Machine-learning estimates, not calculations

ML-predicted DFT-r2SCAN predicts that silicon-vacancy-assisted migration of silicon-site ruthenium in diamond-cubic elemental silicon (neutral charge state) has a migration barrier of 1.86 eV.
ML-DFT-HSE06 gives Br migration by the interstitial mechanism in BN (F-43m) (zinc-blende, charge +1) a migration barrier of 2.71 eV.
ML-DFT-HSE06 gives Re migration by the interstitial mechanism in InGaZnO4 (P2/m) (ordered crystalline, charge +2) a migration barrier of 1.25 eV.
estimated DFT-r2SCAN predicts that sulfur interstitial migration in 4H-carborundum (2- charge state) has a migration barrier of 1.64 eV.